ML estimates

Calculations on Mg2Te3O8 (space group P213) with ML-DFT-r2SCAN yield an isotope-pure κ_ph at T = 300 K, averaged over directions (BTE, r2SCAN) of 1.73 W/(m K).

With ML-DFT-r2SCAN, we obtain for Nb2CoSi2 (space group Immm) an ω_p of 3.33 eV.

Calculations on the (101) Sr2VO4 surface (space group I4/mmm) with ML-DFT-PBEsol yield a surface formation energy of 1.04 J m⁻².

Calculations on a Ga0.8125In0.1875P/Al0.4375Ga0.5625As0.5625P0.4375 heterostructure grown on AlAs0.4375P0.5625(001) with ML-HSE06 with spin–orbit coupling (remark: this method failed a lab check) yield a CBM of the second layer relative to the first layer of -0.08 eV.

Calculations on the (110) Zn6SiCl16 surface (space group I-43m) with ML-r²SCAN+rVV10 yield a surface formation energy of 0.22 J m⁻².

With ML-r²SCAN+rVV10 with HSE06 band edges, we obtain for a trigonal Sb2Te (0001)/tetragonal Ba2ZnN2 (110) Schottky contact (remark: this method failed a lab check) a Φ_Bn of 0.35 eV.

With ML-DFT-r2SCAN, we obtain for the V_O (q = 0) defect in C6H8IN3O2 (space group P-1) (μ_O at the O-rich limit) a defect formation enthalpy ΔH_f of 2.05 eV.

With an ML model of a dielectric-dependent hybrid with spin–orbit coupling, we obtain for a β-Ga1.25Al0.75O3/β-AlGaO3 heterostructure grown on β-Al1.25In0.25Ga0.5O3(001) (remark: this method failed a lab check) a CBM of the second layer relative to the first layer of 0.28 eV.

Calculations on rhombohedral SrZrN2 (10-14)/cubic Ge (110), lattice match 2 with ML-r²SCAN+rVV10 with HSE06 band edges yield a VBM of the film relative to the substrate of -1.03 eV.

Calculations on Ba3Ru2H12 (space group P-3m1) with ML-DFT-r2SCAN yield a hole mass of 13.9 m_e.

Calculations on a W (110)/polar orthorhombic hafnia-structured ZrO2 (110) stack with ML-r²SCAN+rVV10 (remark: this method failed a lab check) yield a work of separation W_sep of 2.06 J m⁻².

With ML-DFT-r2SCAN, we obtain for La14MgAl (space group P4/mmm) an enthalpy of formation of -0.04 eV per atom.

With ML-DFT-r2SCAN, we obtain for BeCaSi2N4 (space group I-4) an isotope-pure κ_ph at T = 300 K, averaged over directions (BTE, r2SCAN) of 16.3 W/(m K).

Calculations on a dilute Si impurity in alpha-Cr with ML-DFT-r2SCAN yield a solution enthalpy referenced to the pure solute element of -0.51 eV.

Calculations on monolayer GaS on VS2 with ML-r²SCAN+rVV10 with HSE06 band edges (remark: this method failed a lab check) yield a Φ_Bn of 1.96 eV.

With ML-r²SCAN+rVV10, we obtain for amorphous Sn48Sb35Zn17 oxide (remark: a learned potential made the glass) a formation energy of -1.65 eV per atom.